Estimated by a model fitted to DFT

crystal	method	remark	work of separation [J/m²]
tantalum carbide (100) (Fm-3m)/tungsten(100) (Pm-3n) interface	ML-estimated r²SCAN+rVV10	-	4.04
calcium(100) (Fm-3m)/CaMg2As2(10-11) (P-3m1) interface	ML-estimated r²SCAN+rVV10	this method failed a lab check: work of separation	0.82
yttrium dodecaboride (110) (Fm-3m)/thulium oxide (110) (Ia-3) interface	ML-estimated r²SCAN+rVV10	this method failed a lab check: work of separation	2.69
P42/mnm GeO2(110) on Fm-3m Rb2Te(110)	ML-estimated r²SCAN+rVV10	-	0.69
Fm-3m Ag(111) on P4/mbm RbAlF4(001)	ML-estimated r²SCAN+rVV10	this method failed a lab check: work of separation	0.16
lead(100) (Fm-3m)/Nb4AlC3(0001) (P6_3/mmc) interface	ML-estimated r²SCAN+rVV10	-	2.41
Pm-3m PrCd(110) on Fm-3m TaN(100)	ML-estimated r²SCAN+rVV10	-	1.87
iridium oxide (100) (P4_2/mnm)/magnesium bromide (0001) (P-3m1) interface	ML-estimated r²SCAN+rVV10	this method failed a lab check: work of separation	0.36